Estimates for ideal, clean interfaces

LaSe(100) with a MgCu2(100) overlayer was studied in surrogate r2SCAN+rVV10, where its work of separation equals 1.4 J/m².

Within surrogate r2SCAN+rVV10, CaTiO3(001) with a BaNiO3(10-10) overlayer is found to have a work of separation of 0.7 J/m².

Within surrogate r2SCAN+rVV10, rhombohedral Al2O3(0001) with a Na2S(111) overlayer is found to have a work of separation of 2 J/m².

Within surrogate r2SCAN+rVV10, TiTc(100) with a TbAs(100) overlayer is found to have a work of separation of 3 J/m².

K2PdCl6(100) with a HfSiS(001) overlayer was studied in surrogate r2SCAN+rVV10 (remark: this method failed a lab check: work of separation), where its work of separation equals 0.2 J/m².

Na2S(111) with a PtSi(101) overlayer was studied in surrogate r2SCAN+rVV10 (remark: this method failed a lab check: work of separation), where its work of separation equals 0.7 J/m².

I4/mmm WSi2(110) on Im-3m Ta(100) was studied in surrogate r2SCAN+rVV10, where its work of separation equals 4.6 J/m².

P63mc CuI(11-20) on P-3m1 CaZn2As2(0001) was studied in surrogate r2SCAN+rVV10, where its work of separation equals 0.4 J/m².

LiPd(10-11) with a Lu(10-11) overlayer was studied in surrogate r2SCAN+rVV10, where its work of separation equals 2.7 J/m².

Within surrogate r2SCAN+rVV10, Li3NbO4(100) with a TmOI(001) overlayer is found to have a work of separation of 0.3 J/m².

AlB2-type YSi2(11-20) with an Ag2F(10-10) overlayer was studied in surrogate r2SCAN+rVV10, where its work of separation equals 1.7 J/m².

Within surrogate r2SCAN+rVV10, Ti2AlC(0001) with a DyH2(110) overlayer is found to have a work of separation of 2.3 J/m².

Within surrogate r2SCAN+rVV10, P4/mmm MnPt(101) on I4122 CdAs2(110) (remark: this method failed a lab check: work of separation) is found to have a work of separation of 1.6 J/m².

Within surrogate r2SCAN+rVV10, P-31c Ti3O(0001) on P-3m1 BaMg2As2(0001) (remark: this method failed a lab check: work of separation) is found to have a work of separation of 1.8 J/m².

Within surrogate r2SCAN+rVV10, Ca(111) on B-ended TiB2(0001) (aluminium diboride structure) (remark: this method has passed no lab check, and failed one on pairs that react) is found to have a work of separation of 3.7 J/m².

Within surrogate r2SCAN+rVV10, Ge2As2Te5(0001) with an Os(0001) overlayer (remark: this method failed a lab check: work of separation) is found to have a work of separation of 1.9 J/m².

Within surrogate r2SCAN+rVV10, Fm-3m Ni(100) on R3m InSe(0001) (remark: this method failed a lab check: work of separation) is found to have a work of separation of 1.2 J/m².

ThOSe(001) with a Tm(0001) overlayer was studied in surrogate r2SCAN+rVV10 (remark: this method failed a lab check: work of separation), where its work of separation equals 1.8 J/m².

P63/mmc MoSe2(0001) on I4/m CsAgO(100) was studied in surrogate r2SCAN+rVV10, where its work of separation equals 0.2 J/m².

Within surrogate r2SCAN+rVV10, hexagonal La(0001) with a TiGe2(001) overlayer is found to have a work of separation of 2.5 J/m².

Zr(0001) with an YGe(001) overlayer was studied in surrogate r2SCAN+rVV10, where its work of separation equals 2.6 J/m².

NbPd3(001) with a MoSi2(110) overlayer was studied in surrogate r2SCAN+rVV10, where its work of separation equals 4.5 J/m².

Within surrogate r2SCAN+rVV10, Fm-3m AcH2(111) on Pm-3m Ni3Si(111) is found to have a work of separation of 2.4 J/m².

Within surrogate r2SCAN+rVV10, V(110) on TaN(10−10) (tungsten carbide structure) (remark: this method has passed no lab check, and failed one on pairs that react) is found to have a work of separation of 4.5 J/m².

Within surrogate r2SCAN+rVV10, orthorhombic BaTiO3(100) with a NiAl(110) overlayer (remark: this method failed a lab check: work of separation) is found to have a work of separation of 1.7 J/m².

Sb2Te3(0001) with a MgAl2C2(0001) overlayer was studied in surrogate r2SCAN+rVV10, where its work of separation equals 0.5 J/m².

CuBr(111)A with a trigonal La2O3(01-11) overlayer was studied in surrogate r2SCAN+rVV10, where its work of separation equals 0.8 J/m².

Ta(110) on B-ended ScB2(11−21) (aluminium diboride structure) was studied in surrogate r2SCAN+rVV10 (remark: this method has passed no lab check, and failed one on pairs that react), where its work of separation equals 5.2 J/m².

NiAl(111) with a CoPt(101) overlayer was studied in surrogate r2SCAN+rVV10, where its work of separation equals 3.7 J/m².

Within surrogate r2SCAN+rVV10, ZnTe(110) with a CrO2(100) overlayer (remark: this method failed a lab check: work of separation) is found to have a work of separation of 1 J/m².

Within surrogate r2SCAN+rVV10, VN(100) with a Zr2Si(211) overlayer is found to have a work of separation of 2.8 J/m².

Cmcm HfSi2(010) on Fm-3m Ag(111) was studied in surrogate r2SCAN+rVV10, where its work of separation equals 2.3 J/m².